# Estimates from a network trained on simulations for real and hypothetical materials (not simulated directly)

amorphous Nb84Si9Ta7 oxide / ML-r²SCAN+rVV10 (remark: a learned potential made the glass) / mass per unit volume: 4.15 g/cc